Surrogate-model predictions

* MgO [#225], Sc_Mg-Ge_Mg associate: surrogate DFT-HSE06 association energy (energy released on pairing) for Fermi energy at the conduction band edge 1.04 eV
* θ-Al2O3, Hf_Al-Ba_Al associate: ML-DFT-HSE06 association energy (energy released on pairing) for neutral defects 4.79 eV
* 4H-SiC [#186], Sc_Si-Ru_Si associate: surrogate DFT-HSE06 association energy (energy released on pairing) for Ru_Si^2+ + Sc_Si^- -> (Ru_Si–Sc_Si)^+ 1.11 eV
* ZrHfO4 [#7], V_Hf-Na_Zr associate, an ordered alloy: ML-predicted DFT-HSE06 association energy (energy released on pairing) for Na_Zr^3- + V_Hf^4- -> (Na_Zr–V_Hf)^7- -1.26 eV
* cubic GaAs, C_i-Se_As associate: surrogate DFT-HSE06 association energy (energy released on pairing) for neutral defects 0.95 eV
* wurtzite ZnO [#186], Zn_i-F_i associate: surrogate DFT-HSE06 association energy (energy released on pairing) for F_i^- + Zn_i^2+ -> (F_i–Zn_i)^+ 1.45 eV
* anatase TiO2 [I41/amd], Al on Ti's site next to Y on Ti's site: ML-DFT-HSE06 association energy (energy released on pairing) for Al_Ti^- + Y_Ti^+ -> (Al_Ti–Y_Ti)^0 0.7 eV
* rhombohedral AlLaO3 [#167], Nb_La-Nb_La associate: ML-predicted DFT-HSE06 association energy (energy released on pairing) for Fermi energy at the conduction band edge 0.6 eV
* 2H-MoS2 [P63/mmc], B on Mo's site next to Si on S's site: ML-estimated DFT-HSE06 association energy (energy released on pairing) for neutral defects 1.68 eV
* α-quartz SiO2 [P3221], N on O's site next to interstitial Cr: ML-DFT-HSE06 association energy (energy released on pairing) for Fermi energy at the valence band edge -0.14 eV
* c-BN, Be_i-Br_N associate: estimated DFT-HSE06 association energy (energy released on pairing) for Br_N^0 + Be_i^0 -> (Br_N–Be_i)^0 0.89 eV
* hexagonal La2O3 [P-3m1], Fe on La's site next to Lu on La's site: ML-predicted DFT-HSE06 association energy (energy released on pairing) for neutral defects 0.1 eV
* rutile GeO2 [#136], Li_i-F_O associate: estimated DFT-HSE06 association energy (energy released on pairing) for F_O^+ + Li_i^+ -> (F_O–Li_i)^2+ -0.32 eV
* diamond cubic Si [#227], Na_i-Te_Si associate: ML-predicted DFT-HSE06 association energy (energy released on pairing) for Te_Si^2+ + Na_i^+ -> (Te_Si–Na_i)^3+ -0.74 eV
* HfSiO4 [I41/amd], As on O's site next to interstitial Na: ML-DFT-HSE06 association energy (energy released on pairing) for Fermi energy at the valence band edge -1.13 eV
* CuAu-I ordered GaInAs2 [#115], F_As-Ca_Ga associate, an ordered alloy: surrogate DFT-HSE06 association energy (energy released on pairing) for Ca_Ga^- + F_As^2+ -> (Ca_Ga–F_As)^+ 1.66 eV